Properties predicted by machine learning (not simulated directly):

| formula | symmetry | method | remark | result |
|---|---|---|---|---|
| (131) MgLuZrN<sub>3</sub> surface | C2/m, No. 12 | ML-r2SCAN meta-GGA | - | ionization potential 3.84 eV |
| WTeSe | Cm, No. 8 | ML-HSE06 hybrid DFT | - | estimated E<sub>g</sub> 1.20 eV |
| BaCa<sub>2</sub>Ga<sub>2</sub>Al<sub>3</sub> | P6<sub>3</sub>/mmc, No. 194 | ML-r2SCAN meta-GGA | - | compression modulus 46.8 GPa |
| Hg<sub>3</sub>TeSe<sub>2</sub> | Cc, No. 9 | ML-r2SCAN and r2SCAN+rVV10 | - | static dielectric constant 24.5 |
| LiIn<sub>2</sub>Br<sub>3</sub> | Pnma, No. 62 | ML-r2SCAN+rVV10 | - | electron band mass 0.51 m₀ |
| double-layer LaCl<sub>3</sub> | - | ML-r2SCAN+rVV10 | this method failed a lab check | reversible work of separation per unit interface area 0.312 J/m² |
| Zr<sub>3</sub>NbIn<sub>3</sub>GaCo<sub>4</sub> | P4/mmm, No. 123 | ML-r2SCAN meta-GGA | - | estimated E<sub>g</sub> 0.00 eV |
| lanthanum in ruthenium at 800 K | - | ML-r2SCAN meta-GGA | - | free energy of solute segregation to grain boundaries -1.59 eV |
| C<sub>13</sub>H<sub>21</sub>BrMgO | P-1, No. 2 | ML-r2SCAN meta-GGA | - | optical dielectric constant 2.60 |
| Si<sub>0.59375</sub>Ge<sub>0.28125</sub>Sn<sub>0.125</sub>/Al<sub>0.375</sub>Ga<sub>0.625</sub>As<sub>0.1875</sub>P<sub>0.8125</sub> grown on Si<sub>0.34375</sub>Ge<sub>0.65625</sub>(001) | - | ML-HSE06 + SOC | this method failed a lab check | CBO (second layer relative to the first layer) 0.08 eV |
| BaNd<sub>2</sub>S<sub>8</sub>Se<sub>2</sub> | P-4m2, No. 115 | ML-vdW-DF3-opt2 | - | formation energy from the elements -1.23 eV/atom |
| Hf<sub>2</sub>ZnGe<sub>4</sub> | Cmcm, No. 63 | ML-r2SCAN meta-GGA | - | compression modulus 118 GPa |